{"compound": "melt-quenched amorphous 48.1In2O3–29.6SnO2–22.2HfO2 (mol%)", "method": "ML-r2SCAN with HSE06's shift", "remark": "a learned potential made the glass; this method failed a lab check", "refractive index at 633 nm": 2.092}
{"compound": "HfTa2Ru3", "space_group": "P4/mmm, no. 123", "method": "ML-r²SCAN", "interband ε2 (2 eV)": 17.9}
{"compound": "tetragonal ZnGa2Se4(001)/PbFCl-type LaSF(001) interface", "method": "ML-r2SCAN+rVV10", "shortest distance across [Å]": 2.38}
{"compound": "Pd6Sn2Se", "space_group": "P-62m, no. 189", "method": "ML-r²SCAN", "permittivity at 633 nm (ε1)": -6.9}
{"compound": "cubic CaTe(100)/monoclinic Ag2SiS3(10-1) stack", "method": "ML-r2SCAN+rVV10 with HSE06 band edges", "conduction offset (film less substrate) [eV]": 0.40}
{"compound": "Sc3TiSn2N2", "space_group": "P3m1, no. 156", "method": "ML-r²SCAN", "Young's modulus [GPa]": 205}
{"compound": "Cr6CuGa", "space_group": "I4/mmm, no. 139", "method": "ML-r²SCAN", "hydrostatic bulk modulus [GPa]": 103}
{"compound": "NaCuH3", "space_group": "P-1, no. 2", "method": "ML-r²SCAN", "gap slope with pressure [meV/GPa]": -22}